Estimated by a model fitted to DFT

estimated r²SCAN+rVV10 predicts that MgAu (111) [Pm-3m] with an Ag2F (10-10) [P-3m1] overlayer has an ideal work of separation (W_sep) of 2.6 J/m².
estimated r²SCAN+rVV10 gives ScAlN2 (110) [Pmc21] [wurtzite (10-10)] with a Bi12SiO20 (110) [I23] overlayer an ideal work of separation (W_sep) of 2.23 J/m².
estimated r²SCAN+rVV10 gives P-6m2 MoP(10-10) on Pa-3 MgTe2(100) (remark: this method failed a lab check: work of separation) an ideal work of separation (W_sep) of 0.83 J/m².
estimated r²SCAN+rVV10 gives Sc2O2S (0001) [P63/mmc] with a MoS2 (0001) [P63/mmc] overlayer an ideal work of separation (W_sep) of 0.3 J/m².
estimated r²SCAN+rVV10 gives LiF (100) [Fm-3m] with a TiNiSn (110) [F-43m] overlayer an ideal work of separation (W_sep) of 0.52 J/m².
estimated r²SCAN+rVV10 predicts that ZrO2 (100) [Pca21] with an InTaO4 (010) [P2/c] overlayer has an ideal work of separation (W_sep) of 2.67 J/m².
estimated r²SCAN+rVV10 gives W (111) [Im-3m] with a La (0001) [P63/mmc] overlayer an ideal work of separation (W_sep) of 3.37 J/m².
estimated r²SCAN+rVV10 gives I41/amd Sn(101) on P4/mbm Hf3Si2(100) an ideal work of separation (W_sep) of 2.62 J/m².